Surrogate-model predictions

When Pm3̄m PdCu₃(110) on P6/mmm YGa₂(112̄0) is calculated with ML-r2SCAN+rVV10, the work of separation is 3.07 J/m².